Learned estimates of DFT results for real and hypothetical materials (not first-principles results):

Q: What does ML-r²SCAN+rVV10 with HSE06 band edges give for W(110) on CaSnO3(001)?
A: The electron Schottky barrier is 0.24 eV.

Task: estimate the ML-r²SCAN+rVV10 with HSE06 band edges result for Au(111) on AlN(10−10) (wurtzite structure).
Answer: electron Schottky barrier 3.37 eV

Q: What does ML-r²SCAN+rVV10 with HSE06 band edges give for CuAu(101) on MgF2(110) (rutile structure)?
A: The electron Schottky barrier is 3.19 eV.

Task: estimate the ML-r²SCAN+rVV10 with HSE06 band edges result for CuPd(110) on InTaO4(010) (wolframite structure).
Answer: electron Schottky barrier 2.20 eV

Task: estimate the ML-r²SCAN+rVV10 with HSE06 band edges result for Bi(0001) on CaTiO3(001).
Answer: electron Schottky barrier 0.67 eV

Task: estimate the ML-r²SCAN+rVV10 with HSE06 band edges result for CuAu(101) on NaTaO3(120).
Answer: electron Schottky barrier 0.38 eV

Task: estimate the ML-r²SCAN+rVV10 with HSE06 band edges result for CuAu(101) on AlF3(10−10).
Answer: electron Schottky barrier 2.76 eV

Q: What does ML-r²SCAN+rVV10 with HSE06 band edges give for Al(111) on BaF2(111)?
A: The electron Schottky barrier is 2.30 eV.

Task: estimate the ML-r²SCAN+rVV10 with HSE06 band edges result for Ga(010) on tetragonal zirconia-type HfO2(001).
Answer: electron Schottky barrier 1.64 eV

Task: estimate the ML-r²SCAN+rVV10 with HSE06 band edges result for Pb(111) on LaScO3(001).
Answer: electron Schottky barrier 2.47 eV

Q: What does ML-r²SCAN+rVV10 with HSE06 band edges give for Sr(111) on LaScO3(100)?
A: The electron Schottky barrier is 1.29 eV.

Q: What does ML-r²SCAN+rVV10 with HSE06 band edges give for Cd(0001) on Sr-terminated SrHfO3(101)?
A: The electron Schottky barrier is 2.71 eV.

Q: What does ML-r²SCAN+rVV10 with HSE06 band edges give for RuAl(110) on Ta2O5(111)?
A: The electron Schottky barrier is 1.11 eV.

Task: estimate the ML-r²SCAN+rVV10 with HSE06 band edges result for Sb(0001) on MgCO3(10−14) (calcite structure).
Answer: electron Schottky barrier 2.97 eV

Task: estimate the ML-r²SCAN+rVV10 with HSE06 band edges result for Nb(110) on Cu2O(111).
Answer: electron Schottky barrier 0.91 eV

Q: What does ML-r²SCAN+rVV10 with HSE06 band edges give for CuAu(101) on Cu2O(111) (cuprite structure)?
A: The electron Schottky barrier is 1.08 eV.

Task: estimate the ML-r²SCAN+rVV10 with HSE06 band edges result for Ca(111) on LaInO3(010).
Answer: electron Schottky barrier 0.96 eV

Task: estimate the ML-r²SCAN+rVV10 with HSE06 band edges result for Ag(001) on CeO2(111).
Answer: electron Schottky barrier 0.83 eV

Q: What does ML-r²SCAN+rVV10 with HSE06 band edges give for RuAl(110) on Sr2TiO4(001) (K2NiF4 structure)?
A: The electron Schottky barrier is 0.45 eV.

Task: estimate the ML-r²SCAN+rVV10 with HSE06 band edges result for La(111) on ThO2(111).
Answer: electron Schottky barrier 1.36 eV

Q: What does ML-r²SCAN+rVV10 with HSE06 band edges give for Fe(110) on SrF2(110)?
A: The electron Schottky barrier is 3.24 eV.

Task: estimate the ML-r²SCAN+rVV10 with HSE06 band edges result for Au(001) on NaF(001).
Answer: electron Schottky barrier 4.86 eV

Q: What does ML-r²SCAN+rVV10 with HSE06 band edges give for Li(110) on Mg-ended KMgF3(001) (cubic perovskite structure)?
A: The electron Schottky barrier is 2.14 eV.

Task: estimate the ML-r²SCAN+rVV10 with HSE06 band edges result for Al(001) on SnO2(110).
Answer: electron Schottky barrier -0.54 eV